compound; symmetry; theory; E_surf [J m⁻²]
monoclinic C₆H₄N₂Se (111); P2₁/c, No. 14; ML-r2SCAN+rVV10; 0.15